C8H12FeK2N12 (F-43m, no. 216)
functional: ML-HSE06
predicted E_gap: 5.1 eV

Ca2ZnO2Cl2 (I4/mmm, no. 139)
functional: ML-r2SCAN+rVV10
me*: 0.5 m0

amorphous InGeAsTe (atomic ratio In:Ge:As:Te = 26:23:15:36)
functional: ML-r2SCAN+rVV10
remark: a learned potential made the glass
modulus of elasticity: 34 GPa

MnGaO3 (P63cm, no. 185)
functional: ML-r²SCAN
bulk modulus B: 201 GPa

Mg3Al2Zn2 (Cmmm, no. 65)
functional: ML-r²SCAN
enthalpy of formation: 0.0 eV per atom

Er5Ga3 on a BP (001) substrate
functional: ML-r2SCAN with HSE06 band edges
remark: this method failed a lab check; 4f levels left out
n-type barrier height: 0.8 eV

Hg0.5Zn0.5Te/In0.9375Al0.0625Sb on CdTe(001)
functional: ML-HSE06+SOC
remark: this method failed a lab check
conduction band offset Ec(In0.9375Al0.0625Sb) − Ec(Hg0.5Zn0.5Te): 0.0 eV

amorphous Si–P–Nb–Zr–O–N (18.5 at.% Si, 11.2 at.% P, 3.3 at.% Nb, 3.3 at.% Zr, 31.9 at.% O and 31.9 at.% N)
functional: ML-r2SCAN+rVV10
remark: a learned potential made the glass
energy of formation: -1.9 eV per atom

BaLaSe2 (P63/mmc, no. 194)
functional: ML-r2SCAN+rVV10
predicted E_gap: 0.0 eV

PbSeI6 (C2/c)
functional: ML-r2SCAN+rVV10
enthalpy of formation: -0.2 eV per atom

Na3LuI6 (C2, no. 5)
functional: ML-r2SCAN+rVV10
hole effective mass mh*: 1.8 m0

Pb3ZrTi2O9 (Cm, no. 8), interstitial H, in the growth limit that most favours this defect
functional: ML-r2SCAN with HSE06 band edges
remark: further charges may be stable
formation energy with the Fermi level at midgap: 0.7 eV